- GeO2(120) slab (Pbcn, #60): ML-r²SCAN surface formation energy 1.41 J m-2